Ni2HfO5 [Pnnm] / ML-r2SCAN+U (remark: without LO-TO splitting) / highest optical phonon frequency at Γ: 783 cm-1